Surrogate-model predictions

Q: What does ML-r²SCAN+rVV10 give for AlSb(100) on top of CoCr2O4(100)?
A: The work of separation is 2.6 J/m².

Task: estimate the ML-r²SCAN+rVV10 result for Fe3Al2Si4(010) on top of Th2N2Te(103) (remark: this method failed a lab check: work of separation).
Answer: work of separation 1.7 J/m²

Q: What does ML-r²SCAN+rVV10 give for the Si2N2O(010)–NiAl(110) interface (remark: this method failed its lab check)?
A: The work of separation is 2 J/m².

Q: What does ML-r²SCAN+rVV10 give for Ni(111) on top of NaLuS2(10-14) (remark: this method failed a lab check: work of separation)?
A: The work of separation is 1.4 J/m².

Q: What does ML-r²SCAN+rVV10 give for Sn(100) on top of ScB2(0001)?
A: The work of separation is 2.6 J/m².

Q: What does ML-r²SCAN+rVV10 give for ThSe(100) on top of Zr3AlN(021)?
A: The work of separation is 1.9 J/m².

Task: estimate the ML-r²SCAN+rVV10 result for Pt3Si(10-1) on top of ilmenite-type CaSnO3(10-14) (remark: this method failed a lab check: work of separation).
Answer: work of separation 1.8 J/m²

Task: estimate the ML-r²SCAN+rVV10 result for Au(111) on top of Sr2Nb5O9(001).
Answer: work of separation 1.6 J/m²